# Values estimated by a neural network for known or invented materials

[ML-HSE06+SOC] ZnₓMg₁₋ₓSe (x = 0.9375)–Al₀.₈₁₂₅Ga₀.₁₈₇₅As₀.₆₂₅P₀.₃₇₅ heterointerface (substrate: GaAs(001)) (remark: this method failed a lab check): CBO (Al₀.₈₁₂₅Ga₀.₁₈₇₅As₀.₆₂₅P₀.₃₇₅ relative to Zn₀.₉₃₇₅Mg₀.₀₆₂₅Se) = 0.04 eV